Machine-learning estimates, not calculations

Formula; Space group; Case; Theory; Result
monoclinic ZrO₂; P2₁/c, #14; silicon–sodium complex (Si(Zr)–Naᵢ); surrogate hybrid DFT (HSE06); binding energy (positive if they attract) (Fermi level at the host's own trapped hole's level) 0.18 eV
alpha-Al2O3; R-3c; Ag on Al's site next to interstitial Cl; ML-estimated hybrid DFT (HSE06); binding energy (positive if they attract) (Ag_Al(+1) + Cl_i(+2) → Ag_Al–Cl_i(+3)) 0.42 eV
w-AlN; -; iron–hafnium complex (Fe(Al)–Hf(Al)); ML-estimated hybrid DFT (HSE06); binding energy (positive if they attract) (Fermi level at the valence band's top) -0.32 eV
monoclinic HfO₂; P2₁/c, #14; zirconium–sodium complex (Zr(Hf)–Naᵢ); ML-hybrid DFT (HSE06); binding energy (positive if they attract) (Zr_Hf(0) + Na_i(0) → Zr_Hf–Na_i(0)) 0.33 eV